ML estimates for known or invented materials.

Q: What does ML-r²SCAN give for ZnAuScY [Amm2, #38]?
A: The N(E_F) with SOC is 0.7 per eV per atom.